formula & symmetry & method & hole polaron mass [m_e] \\
\hline
FeYTeO$_{6}$ & P-31c & ML-DFT (r2SCAN) & 11 \\
Ca2SnGeSe4 & P2/m & ML-DFT (r2SCAN) & 0.6 \\
LuAlI$_{6}$ & C222 & ML-r2SCAN+rVV10 and r2SCAN & 2.1 \\
Lu$_{3}$PNSe$_{3}$ & Cm & ML-DFT (r2SCAN) & 0.9 \\
Y$_{3}$Hf$_{3}$Ag$_{3}$Te$_{4}$S$_{8}$ & P-1 & ML-DFT (r2SCAN) & 0.6 \\
Ga$_{2}$GeTe & I-42d & ML-DFT (r2SCAN) & 0.28 \\
Ba$_{2}$GdNpO$_{6}$ & Fm-3m & ML-DFT (r2SCAN) & 6 \\
HfPI & Pmmn & ML-r2SCAN+rVV10 and r2SCAN & 0.4 \\